Estimated by a model fitted to DFT

Within surrogate r2SCAN, the +4 state of diffusing Re interstitials in tetragonal ZrO2 is found to have a migration barrier of 2.59 eV.

Within ML-HSE06, the Mg interstitial carrying total charge 0 in SiO2 (α-quartz) is found to have a kinetic barrier to long-range diffusion of 0.6 eV.

Within ML-estimated r2SCAN, iodine hopping via vacancies in SiC in F-43m (3C, on Si's site, paired with a vacancy of Si, charge -1) is found to have an energy barrier for diffusion (excluding formation) of 4.32 eV.

Within ML-predicted r2SCAN, the +3 state of interstitial Fe in rock-salt MgO is found to have a diffusion barrier of 0.77 eV.

Within ML-estimated HSE06, the interstitial Ru atom, q = 0 in HfO2 (monoclinic) is found to have a migration energy of 2.67 eV.

Si substituting O and migrating via a O vacancy, q = 0 in Al2O3 (θ-phase) was studied in surrogate r2SCAN, where its migration enthalpy equals 3.32 eV.

Within surrogate r2SCAN, Zr migration by the interstitial mechanism in WS2 in P63/mmc (bulk 2H, charge +1) is found to have a migration barrier of 1.63 eV.

Ba atom at an interstitial site carrying total charge +2 in SiGe (ordered zinc-blende) was studied in estimated HSE06, where its long-range migration barrier equals 1.6 eV.

Zn-site Si with an adjacent Zn vacancy [-2] in ZnSe in F-43m (zinc-blende) was studied in estimated r2SCAN, where its hopping barrier for long-range diffusion equals 1.6 eV.

Sb migration by the interstitial mechanism in CaF2 in Fm-3m (fluorite-type, charge -1) was studied in surrogate r2SCAN, where its migration barrier equals 0.77 eV.

Within ML-r2SCAN, the W interstitial, q = +2 in bixbyite Sc2O3 is found to have a migration barrier of 2.41 eV.

Interstitially diffusing Co [+1] in zinc-blende ZnS was studied in estimated r2SCAN, where its activation energy for migration equals 0.63 eV.

Within ML-predicted r2SCAN, Re migration by the interstitial mechanism in ZrSiO4 in I41/amd (zircon-type, charge +2) is found to have a migration energy of 0.96 eV.

La migration by the vacancy mechanism in ZnO in P63mc (wurtzite, on Zn's site, paired with a vacancy of Zn, charge -1) was studied in ML-predicted HSE06, where its migration enthalpy equals 1.68 eV.

Within ML-estimated r2SCAN, O_Mo + V_Mo complex in Mo in Im-3m (bcc) is found to have a migration barrier of 1.21 eV.

Within surrogate r2SCAN, vacancy-assisted O on As sites (with V_As) in the +2 charge state in zinc-blende GaAs is found to have an activation energy for migration of 2.36 eV.

Mobile interstitial Cr in the +3 charge state in β-Si3N4 was studied in ML-predicted r2SCAN, where its migration barrier equals 0.6 eV.

B atom at an interstitial site [+3] in GeO2 in P3121 (α-quartz) was studied in ML-predicted r2SCAN, where its migration barrier equals 0.79 eV.

Within ML-predicted r2SCAN, the interstitial C atom in the 0 charge state in orthorhombic Si2N2O is found to have a hopping barrier for long-range diffusion of 2 eV.

Within ML-predicted r2SCAN, the +3 state of vacancy-assisted N on O sites (with V_O) in Ga2O3 in C2/m (β-phase) is found to have a migration barrier of 1.94 eV.

Vacancy-mediated W_Si (V_Si partner) in NiSi2 in Fm-3m (fluorite-type) was studied in ML-predicted r2SCAN, where its migration enthalpy equals 1.87 eV.

Ru on interstitial sites carrying total charge +1 in Ge (diamond-cubic) was studied in ML-predicted r2SCAN, where its migration barrier equals 0.64 eV.

Within ML-estimated r2SCAN, migration of interstitial molybdenum in TiO2 in I41/amd (anatase, charge +3) is found to have a migration enthalpy of 1.51 eV.

Within estimated r2SCAN, vacancy-assisted Nb on C sites (with V_C) carrying total charge 0 in C (diamond-cubic) is found to have a hopping barrier for long-range diffusion of 7.85 eV.